| crystal | functional | remark | result |
|---|---|---|---|
| amorphous Y68Ta26Al6 oxide | ML-r²SCAN+rVV10 | a learned potential made the glass | ΔEf -3.62 eV atom⁻¹ |
| P-3m1 La2O3(0001) on Fm-3m MgO(100) | ML-r²SCAN+rVV10 with HSE06 band edges | - | valence band offset ΔEv (positive if lower in MgO) -0.02 eV |
| Fm-3m Rh(100) on R-3m KHoS2(10-14) | ML-r²SCAN+rVV10 with HSE06 band edges | this method failed a lab check; 4f levels left out | electron Schottky barrier 0.96 eV |
| TaMoN/ZnO(000-1) contact | ML-r²SCAN with HSE06 band edges | this method failed a lab check | electron Schottky barrier 0.15 eV |